Output of a DFT surrogate for possibly hypothetical materials:

[ML-r2SCAN meta-GGA] Sr₅Co₄Ga in C2/m, no. 12, (201̄) slab: WF = 2.7 eV